Estimated by a model fitted to DFT

At the ML-estimated HSE06 level, a C_Zr substitution paired with a Be_i interstitial in HfZrO4 (Pc) (an ordered alloy) shows a binding energy (positive if they attract) (C_Zr(0) + Be_i(+2) → C_Zr–Be_i(+2)) of 1.79 eV.
According to ML-HSE06, a complex of substitutional Ge on the W site and a single Zn atom replacing W at nearest-neighbour separation in tungstenite (WS2) (P63/mmc) has a binding energy (positive if they attract) (Ge_W(-1) + Zn_W(-1) → Ge_W–Zn_W(-2)) of 0.07 eV.
According to surrogate r2SCAN, migration of interstitial Cr in HfO2 (Pca21) (polar orthorhombic, charge +1) has an energy barrier for diffusion (excluding formation) of 2.65 eV.
According to ML-predicted HSE06, N on C's site next to interstitial K in 3C-SiC has an energy released by the reaction N_C(+1) + K_i(+1) → N_C–K_i(+2) of -0.51 eV.
According to estimated r2SCAN, Ge_int^+2 in ZrSiO4 (zircon-type) has a diffusion barrier of 0.61 eV.
At the surrogate r2SCAN level, Co atom at an interstitial site, q = +1 in θ-Al2O3 shows a migration barrier of 0.29 eV.
At the ML-estimated HSE06 level, the nearest-neighbour pair of S occupying one O site and the F_i defect in c-In2O3 (remark: shallow levels aren't counted) shows an energy of the +5/+3 transition above the valence band top of 1.01 eV.
According to ML-predicted HSE06, a complex of Mg occupying one Ga site and the Sr_Zn substitutional defect at nearest-neighbour separation in crystalline InGaZnO4, with Ga and Zn ordered in rows (remark: shallow levels aren't counted) has a 0/-1 charge-state transition energy above the VBM of 0.63 eV.
According to ML-predicted HSE06, a chromium atom at an interstitial site beside nitrogen replacing a carbon atom in diamond (C) has a binding energy, neutral complex from neutral partners of 3.58 eV.
At the ML-estimated HSE06 level, one S atom in place of a host O atom directly beside one I atom in place of a host O atom in hexagonal La2O3 shows a binding energy of the complex formed via I_O(+1) + S_O(+6) → I_O–S_O(+7) of 0.17 eV.
According to ML-predicted HSE06, a Cr_i interstitial beside a F atom occupying an O site in monoclinic ZrO2 has an energy lowering upon pairing, F_O(+1) + Cr_i(0) → F_O–Cr_i(+1) of 0.1 eV.
According to surrogate HSE06, C on Te's site next to F on Te's site in zinc-blende CdTe has a binding energy (attraction positive) for C_Te(-2) + F_Te(+1) → C_Te–F_Te(-1) of 0.71 eV.
According to ML-HSE06, the P_O-Te_O pair in rutile GeO2 (remark: shallow levels aren't counted) has a +7/+5 charge-state transition energy above the VBM of 0.08 eV.
According to ML-predicted HSE06, one Mg atom in place of a host Al atom immediately neighbouring the C interstitial in wurtzite AlN (P63mc) (remark: shallow levels aren't counted) has a 0/-1 charge-state transition energy above the VBM of 2.96 eV.
According to estimated HSE06, scandium on the yttrium site next to an extra, interstitial oxygen atom in cubic Y2O3 (remark: shallow levels aren't counted) has a CBM-referenced depth of ε(+2/+1) of 4.93 eV.
According to estimated HSE06, the Zn-on-Al substitution and a single Si atom replacing As on neighbouring sites in zinc-blende AlAs (remark: shallow levels aren't counted) has an energy of the 0/-1 transition above the valence band top of 0.1 eV.
At the ML-predicted HSE06 level, substitutional Hf on the Si site and the Te_O substitutional defect side by side in α-quartz SiO2 (P3221) shows a pair binding energy (Hf_Si(-1) + Te_O(-1) → Hf_Si–Te_O(-2)) of 1.19 eV.
According to ML-estimated r2SCAN, rhenium hopping via vacancies in InP (F-43m) (zinc-blende, on In's site, paired with a vacancy of In, charge -2) has an activation energy for migration of 2.04 eV.
At the ML-estimated r2SCAN level, vacancy-assisted As on Se sites (with V_Se) with charge -1 in ZnSe (zinc-blende) shows a hopping barrier for long-range diffusion of 2.36 eV.
According to ML-estimated HSE06, substitutional Se on the O site immediately neighbouring a single F atom replacing O in periclase (MgO) has a binding energy of the +3 complex of -0.51 eV.
At the ML-r2SCAN level, Cr migration by the interstitial mechanism in YF3 (Pnma) (orthorhombic, charge +1) shows a migration barrier of 1.31 eV.
At the ML-predicted HSE06 level, a complex of O replacing a Ge atom and an O interstitial in germanium (remark: shallow levels aren't counted) shows a transition level above valence band (+2/+1) of 0.11 eV.
At the ML-estimated HSE06 level, the 0 state of Pt(i) in LaAlO3 (rhombohedral) shows a migration barrier of 1.48 eV.
According to ML-HSE06, arsenic on the gallium site paired with substitutional tin on the gallium sublattice in β-Ga2O3 has an energy lowering upon pairing, As_Ga(+2) + Sn_Ga(+1) → As_Ga–Sn_Ga(+3) of -0.67 eV.
At the surrogate r2SCAN level, diffusing Fe interstitials with charge +3 in LiTaO3 (rhombohedral) shows a hopping barrier for long-range diffusion of 1.91 eV.
At the ML-predicted HSE06 level, Si on As's site next to Te on As's site in zinc-blende GaAs (F-43m) shows a binding energy, neutral complex from neutral partners of 1.63 eV.
At the ML-estimated HSE06 level, Zr occupying one Si site as a nearest neighbour of Ti occupying one Si site in β-Si3N4 shows a binding energy (positive if they attract) (Ti_Si(-1) + Zr_Si(-1) → Ti_Si–Zr_Si(-2)) of -0.01 eV.
According to ML-estimated HSE06, B on Si's site next to Co on Si's site in zinc-blende SiGe (F-43m) (an ordered alloy) (remark: shallow levels aren't counted) has a E(-1/-2) − E_VBM of 0.77 eV.
At the ML-r2SCAN level, Br_Ir–V_Ir pair in Ir (fcc) shows a long-range migration barrier of 2 eV.
According to estimated HSE06, B occupying one Ca site and the Mn_i defect side by side in α-CaF2 has a complex binding energy, B_Ca(+1) + Mn_i(+4) → B_Ca–Mn_i(+5) of 0.13 eV.